Predictions of a model fitted to DFT for possibly hypothetical materials

ML-r²SCAN+U run on CoTiTa2O8 in C2/m finished: estimated band gap including spin-orbit coupling = 2.19 eV
ML-r²SCAN run on Ti2GaO4 in Cm finished: estimated band gap including spin-orbit coupling = 0.10 eV